Estimated by a model fitted to DFT

Calculations on a P4/nmm LaOF(100)/I-42d ZnGeAs2(101) stack with surrogate r2SCAN+rVV10 yield an interfacial work of separation of 0.82 J/m^2.
With surrogate r2SCAN+rVV10, we obtain for a P63/mmc Re(0001)/P63/mcm Y5Ge3(0001) stack an interfacial work of separation of 3.21 J/m^2.
With surrogate r2SCAN+rVV10, we obtain for P63/mcm Hf5Ge3(10-10) on P21/c LaTaO4(100) (remark: this method failed a lab check: work of separation) an interfacial work of separation of 2.03 J/m^2.
With surrogate r2SCAN+rVV10, we obtain for Fm-3m Pt(111) on I4/mcm TiSb2(112) an interfacial work of separation of 3.2 J/m^2.
With surrogate r2SCAN+rVV10, we obtain for a Fm-3m Pt(100)/P63/mmc CaIn2P2(10-12) stack (remark: this method failed a lab check: work of separation) an interfacial work of separation of 3.6 J/m^2.
With surrogate r2SCAN+rVV10, we obtain for a Pm-3n V3Sb(100)/R-3c Al2O3(01-12) stack (remark: this method failed a lab check: work of separation) an interfacial work of separation of 2.12 J/m^2.
With surrogate r2SCAN+rVV10, we obtain for a Pnnm Pd2B(110)/P63mc ZnO(10-10) stack (remark: this method failed a lab check: work of separation) an interfacial work of separation of 1.37 J/m^2.
Calculations on a Pm-3m PrMg(100)/P42/mnm MnO2(100) stack with surrogate r2SCAN+rVV10 (remark: this method failed a lab check: work of separation) yield an interfacial work of separation of 4.45 J/m^2.
Calculations on a P4/nmm TaMoN(001)/P21/m TaS3(10-1) stack with surrogate r2SCAN+rVV10 yield an interfacial work of separation of 0.92 J/m^2.
With surrogate r2SCAN+rVV10, we obtain for a Pnma Cr3C2(101)/P42/mnm GeO2(100) stack (remark: this method failed a lab check: work of separation) an interfacial work of separation of 2.68 J/m^2.
Calculations on P42/mnm NiF2(110) on I-42d AgGaSe2(101) with surrogate r2SCAN+rVV10 yield an interfacial work of separation of 0.7 J/m^2.
With surrogate r2SCAN+rVV10, we obtain for a P-3m1 NiTe2(0001)/Pmmn CuTe(001) stack an interfacial work of separation of 0.37 J/m^2.